# Output of a DFT surrogate for materials that may not exist

Cd2AsBr (Pbam) by ML-r²SCAN+rVV10 => mean lattice thermal conductivity with one isotope of each element at 300 K by the Boltzmann equation in r2SCAN 0.6 W/(m K)
Cs2Ac2TeS3 (R-3m), at 300 K by ML-r²SCAN+rVV10 => isotopically pure lattice thermal conductivity 1.9 W/(m K)
NaLi3TiTeSe3 (P212121), at 300 K by ML-r²SCAN+rVV10 => isotopically pure lattice thermal conductivity 1.0 W/(m K)
SrMg3O4 (P-62c), temperature: 300 by ML-r²SCAN => mean lattice thermal conductivity with one isotope of each element at 300 K by the Boltzmann equation in r2SCAN 7 W/(m K)
V2SiO6 (P21/c), at 300 K by ML-r²SCAN+U => isotopically pure lattice thermal conductivity 14 W/(m K)
ZnGa2O4 (Pnma) by ML-r²SCAN => mean lattice thermal conductivity with one isotope of each element at 300 K by the Boltzmann equation in r2SCAN 6 W/(m K)
Na2PbWO6 (I-42m) by ML-r²SCAN => mean lattice thermal conductivity with one isotope of each element at 300 K by the Boltzmann equation in r2SCAN 2.4 W/(m K)
K2ZnPo2 (P21/c) by ML-r²SCAN => mean lattice thermal conductivity with one isotope of each element at 300 K by the Boltzmann equation in r2SCAN 0.5 W/(m K)
SbTeBr (Pnma), at 300 K by ML-r²SCAN+rVV10 => isotopically pure lattice thermal conductivity 1.0 W/(m K)
NiCoV4O12 (P1), at 300 K by ML-r²SCAN+U => isotopically pure lattice thermal conductivity 2.8 W/(m K)
Rb9Ga4P7 (P-1), temperature: 300 by ML-r²SCAN+rVV10 => mean lattice thermal conductivity with one isotope of each element at 300 K by the Boltzmann equation in r2SCAN 0.5 W/(m K)
TlSiAcO4 (I-4), at 300 K by ML-r²SCAN => isotopically pure lattice thermal conductivity 1.3 W/(m K)
TiSi (F-43m), temperature: 300 by ML-r²SCAN => mean lattice thermal conductivity with one isotope of each element at 300 K by the Boltzmann equation in r2SCAN 37 W/(m K)
LaHO (Pnma) by ML-r²SCAN => mean lattice thermal conductivity with one isotope of each element at 300 K by the Boltzmann equation in r2SCAN 8 W/(m K)
AlZn3GaPb3F24 (C2/c), at 300 K by ML-r²SCAN => isotopically pure lattice thermal conductivity 1.7 W/(m K)
NaAlGa2Te3 (C2/m), temperature: 300 by ML-r²SCAN+rVV10 => mean lattice thermal conductivity with one isotope of each element at 300 K by the Boltzmann equation in r2SCAN 1.4 W/(m K)
Cd4Ta2WO12 (P1), temperature: 300 by ML-r²SCAN => mean lattice thermal conductivity with one isotope of each element at 300 K by the Boltzmann equation in r2SCAN 2.0 W/(m K)
Ca16Mg7NiO24 (P1), temperature: 300 by ML-r²SCAN => mean lattice thermal conductivity with one isotope of each element at 300 K by the Boltzmann equation in r2SCAN 7 W/(m K)
Zr3Be8SnTe2O22 (P-1) by ML-r²SCAN => mean lattice thermal conductivity with one isotope of each element at 300 K by the Boltzmann equation in r2SCAN 13 W/(m K)
Ba2Ca2CdAg2Se6 (P3m1), temperature: 300 by ML-r²SCAN+rVV10 => mean lattice thermal conductivity with one isotope of each element at 300 K by the Boltzmann equation in r2SCAN 1.0 W/(m K)
Zn7CN6 (Ibam), at 300 K by ML-r²SCAN => isotopically pure lattice thermal conductivity 2.6 W/(m K)
KNa3Y4C8O24 (C2/c), temperature: 300 by ML-r²SCAN => mean lattice thermal conductivity with one isotope of each element at 300 K by the Boltzmann equation in r2SCAN 1.1 W/(m K)
InAlSe3S2 (Cc) by ML-r²SCAN => mean lattice thermal conductivity with one isotope of each element at 300 K by the Boltzmann equation in r2SCAN 1.4 W/(m K)
TlNbSe3 (P212121) by ML-r²SCAN+rVV10 => mean lattice thermal conductivity with one isotope of each element at 300 K by the Boltzmann equation in r2SCAN 0.7 W/(m K)